Estimated by a model fitted to DFT

## baddeleyite-type HfO2, single F interstitial adjacent to an interstitial Mn atom
ML-predicted HSE06 results
remark: shallow levels aren't counted
0/-1 level below the conduction band minimum: 1.93 eV

## cubic diamond (carbon), substitutional Cl paired with the vanadium interstitial
ML-predicted HSE results
remark: shallow levels aren't counted
E(0/+) - E_VBM: 2.3 eV

## zinc-blende GaAs, aluminum atom occupying a gallium site paired with aluminum replacing a gallium atom
ML-estimated HSE06 results
binding energy of the neutral pair: -0.04 eV

## tungstenite (WS2) [P63/mmc], Be on W's site next to interstitial N
estimated HSE06 results
binding energy of the complex formed via Be_W(-1) + N_i(+1) → Be_W–N_i(0): 1.84 eV

## α-quartz SiO2, Sc on the Si sublattice and an interstitial O atom on neighbouring sites
ML-estimated HSE06 results
charge-conserving binding energy for Sc_Si(+1) + O_i(+1) → Sc_Si–O_i(+2): 2.11 eV

## wurtzite GaN, interstitial O adjacent to I on the N sublattice
ML-HSE06 results
remark: shallow levels aren't counted
energy of the +2/0 transition below the conduction band bottom: 1.78 eV

## monoclinic ZrO2 [P21/c], first-neighbour pair formed by a single S atom replacing O and one Cl atom in place of a host O atom
ML-estimated HSE06 results
energy released by the reaction Cl_O(+1) + S_O(+2) → Cl_O–S_O(+3): 0.27 eV

## SiC [P63mc], titanium migration by the vacancy mechanism, 4H, on Si's site, paired with a vacancy of Si, charge 0
ML-r2SCAN results
diffusion barrier: 5.37 eV

## diamond cubic Si [Fd-3m], interstitial C next to interstitial Cl
estimated HSE06 results
binding energy of the pair in charge state +1: 1.6 eV

## Al2O3 [R-3c], Cd_Al bound to a nearest-neighbour Al vacancy with charge -3, corundum
ML-HSE06 results
migration enthalpy: 2.47 eV

## rutile TiO2, nearest-neighbour pair of As occupying one O site and the Ag-on-Ti substitution
surrogate HSE06 results
binding energy (positive if they attract) (Ag_Ti(-1) + As_O(+7) → Ag_Ti–As_O(+6)): 1.29 eV

## beta-trisilicon tetranitride, defect pair of a Ti substitutional on Si and an interstitial vanadium atom
ML-predicted DFT-HSE06 results
remark: shallow levels aren't counted
transition level above valence band (-1/-2): 5.27 eV

## wurtzite AlN, one Y atom in place of a host Al atom in the first coordination shell of Lu at a site normally held by Al
ML-estimated HSE06 results
complex binding energy, Lu_Al(0) + Y_Al(0) + e⁻ → Lu_Al–Y_Al(-1): 0.02 eV

## bulk hexagonal BN, substitutional Sr on the B site and one Fe atom in place of a host B atom side by side
ML-predicted HSE06 results
remark: shallow levels aren't counted
thermodynamic charge transition level (-1/-2) from the valence band: 4.19 eV

## tetragonal rutile SnO2, 1NN complex of the C-on-O substitution with a vacancy left by a missing Sn atom
ML-predicted HSE06 results
E_B (neutral): 7.64 eV

## bixbyite In2O3, one Co atom in an interstitial position and Al at a site normally held by In side by side
ML-HSE06 results
neutral complex dissociation energy: 0.31 eV